Compound, Symmetry, Case, Theory, Remark, Result
amorphous Y43Ta39Si11La7 oxide, -, -, ML-HSE06, a learned potential made the glass, predicted bandgap energy with band tails included 5.05 eV
Mg2ZnS3, Cc, Cu on S's site, ML-r²SCAN with HSE06 band edges, further charges may be stable, trap level E_t − E_v (0/1+) 2.51 eV
α-Ta, -, Zr in dilute solid solution, ML-r2SCAN, -, dissolution energy from the elemental solute 0.67 eV
CaAlAsO, Cm, calculated at 300 K, ML-r2SCAN, -, isotopically pure κ_ph 6.1 W/m-K
C10H8CdN2O2S2, P21/c, -, ML-r2SCAN, -, optical dielectric constant calculated with r2SCAN 3.26
a-Ti0.9Sc0.1O1.95/1L-MoSe2 interface, -, -, ML-r²SCAN with hybrid band edges, a learned potential made the glass; this method failed a lab check, conduction band offset of Ti0.9Sc0.1O1.95 with respect to MoSe2 0.11 eV
RbLiZrF6, Cm, -, ML-r2SCAN, -, modulus of elasticity in shear 15.8 GPa
In0.125Al0.125Ga0.75As0.375P0.625/Zn0.1875Mg0.8125Se on Ge(001), -, -, ML-HSE06 + SOC, this method failed a lab check, valence band offset of In0.125Al0.125Ga0.75As0.375P0.625 with respect to Zn0.1875Mg0.8125Se 1.37 eV